Calculated results with some random noise added

α-Al2O3 [R-3c], C on Al's site next to Ge on Al's site by approximate HSE06 => complex binding energy ((C_Al-Ge_Al)⁰ formed from C_Al¹⁻ + Ge_Al¹⁺, isolated defects minus complex) 1.42 eV
wurtzite AlN [P63mc], Sc_Al–Li_Al by approximate HSE06 => complex binding energy ((Li_Al-Sc_Al)²⁻ formed from Li_Al²⁻ + Sc_Al⁰, isolated defects minus complex) 0 eV
hafnon (HfSiO4), P_Si–F_O by approximate HSE06 => complex binding energy ((F_O-P_Si)²⁺ formed from F_O¹⁺ + P_Si¹⁺, isolated defects minus complex) -1.23 eV
β-Ga2O3, Zr_Ga–In_Ga by approximate HSE06 => complex binding energy (neutral pair from neutral constituents, isolated defects minus complex) 0.5 eV
monoclinic ZrO2 [P21/c], N_O–F_O by approximate HSE06 => complex binding energy (EF at midgap, isolated defects minus complex) 0.21 eV
zinc-blende GaAs, Te_As–Mg_Ga by approximate HSE06 => complex binding energy (neutral pair from neutral constituents, isolated defects minus complex) 1.46 eV
cubic In2O3, Hf_In–Al_In by approximate HSE06 => complex binding energy (Fermi level at the host's own trapped hole's level, isolated defects minus complex) -0.54 eV
zinc-blende AlAs [F-43m], O on As's site next to a vacancy of As by approximate HSE06 (remark: the host may rearrange around O_As–v_As(-1); O_As–v_As can rearrange into a lower defect) => complex binding energy ((O_As-Vac_As)¹⁻ formed from O_As⁰ + Vac_As¹⁻, isolated defects minus complex) 1.28 eV
zinc-blende InP, S_P–Be_In by approximate HSE06 => complex binding energy ((Be_In-S_P)⁰ formed from Be_In¹⁻ + S_P¹⁺, isolated defects minus complex) 0.39 eV
monoclinic HfO2 [P21/c], H_i–Nb_Hf by approximate HSE06 => complex binding energy ((Nb_Hf-H_i)²⁺ formed from Nb_Hf¹⁺ + H_i¹⁺, isolated defects minus complex) -0.22 eV
HfZrO4 [Pc], N on O's site next to N on O's site, an ordered alloy by approximate HSE06 => complex binding energy (neutral pair from neutral constituents, isolated defects minus complex) 1.38 eV
rutile (TiO2), Nb_Ti–Al_Ti by approximate HSE06 (remark: sensitive to the host's soft mode) => complex binding energy ((Al_Ti-Nb_Ti)¹⁻ formed from Al_Ti¹⁻ + Nb_Ti⁰, isolated defects minus complex) -0.1 eV